Surrogate-model predictions

ferroelectric orthorhombic hafnia, ($\mathrm{Ti_{Hf}}$–$\mathrm{H_{i}}$) defect complex by surrogate HSE06 hybrid DFT (remark: shallow levels aren't counted) => (+1/0) charge transition level above the VBM 3.44 eV